Estimated by a model fitted to DFT

Task: estimate the surrogate HSE06 result for interstitial palladium diffusion in ZnSe (F-43m) (zinc-blende, charge +1).
Answer: rate-limiting migration barrier 0.27 eV

Task: estimate the estimated HSE06 result for interstitial Mn atoms with charge +3 in HfSiO4 (zircon-type).
Answer: hopping barrier for long-range diffusion 0.69 eV

Task: estimate the surrogate r2SCAN result for tantalum migration by the interstitial mechanism in Cu2O (Pn-3m) (cuprite, charge +2).
Answer: kinetic barrier to long-range diffusion 1.25 eV

Q: What does surrogate r2SCAN give for Cl_N–V_N pair, q = +3 in AlN (wurtzite)?
A: The energy barrier for diffusion (excluding formation) is 4.56 eV.

Q: What does surrogate r2SCAN give for fluorine migration by the vacancy mechanism in Ti (P63/mmc) (hcp, on Ti's site, paired with a vacancy of Ti)?
A: The diffusion barrier is 1.19 eV.

Q: What does surrogate r2SCAN give for I on interstitial sites in charge state +1 in BN (P63/mmc) (hexagonal)?
A: The migration barrier is 0.21 eV.

Task: estimate the estimated r2SCAN result for vacancy-assisted Ti on Mg sites (with V_Mg) carrying total charge -2 in MgO (Fm-3m) (rock-salt).
Answer: long-range migration barrier 2.51 eV

Task: estimate the ML-estimated r2SCAN result for Cr migration by the interstitial mechanism in Si (Fd-3m) (diamond-cubic, charge 0).
Answer: migration barrier 1.02 eV